Estimates, from a fitted model

# ML-estimated band gap [eV]
PbTiSe₃ is 0.44
BaAu₂Sn₀.₉₅Pb₀.₀₅S₄ is 1.92
KTiSbO₅ is 3.21
Lu₀.₉₉Ce₀.₀₁PO₄ is 8.74
Rb3GdCdCl8 is 5.15
NaAl₅Te₈ (I-42m) is 2.26
PbSe0.99Br0.01 is 0.25
Mg₀.₂Zn₀.₈F₂ is 8.20
La₂Ni₂S₂O₃ is 1.22
Mn₀.₄Zn₀.₆O is 3.08
In₃₂Ir₆Se₂₁ (P31m) is 1.00
Sb₂O₂.₄Se₀.₆ is 2.28
CsEuI₃ (P4/mbm) is 2.62
Cu3PdC3N2O4 is 2.84
Al₀.₀₉In₁.₉₁S₃ is 2.23
In₀.₉₈Ga₀.₀₂N is 0.93
K₂Ga₂SnS₃.₅₄O₂.₄₆ is 3.09
SrSc₂O₄ is 5.49
Mn₀.₀₂₈₅Zn₀.₉₂₂₅Ag₀.₀₁₄₁Se is 2.64
Sb2P3S9 is 2.28
Nd4O3Cl6 is 5.11
Ag₄Na₂S₃ is 1.38
Cs₂CeLuCu₃Te₇ is 0.64
CaLa₀.₄Ce₁.₆Ti₃O₁₀ is 2.25